formula & space group & functional & resistivity at 300 K [μΩ cm] \\
\hline
TiNbN$_2$ & No. 38 & ML-DFT-PBEsol & 28.9 \\
Y$_3$Rh$_4$Sn & No. 166 & ML-DFT (r2SCAN) & 46.0 \\
InHf3N2 & P63/mmc & ML-DFT (r2SCAN) & 65 \\
U$_4$V$_3$Re$_7$Si$_3$ & No. 229 & ML-DFT (r2SCAN) & 82 \\
N5Si & P4/mmm & ML-DFT (r2SCAN) & 39.0 \\
GdCo2Si2 & I4/mmm & ML-DFT-PBEsol & 15.9 \\
Zr$_6$PtSb$_2$ & No. 189 & ML-DFT (r2SCAN) & 45.1 \\
Y$_2$SbTe & No. 166 & ML-DFT (r2SCAN) & 23.6 \\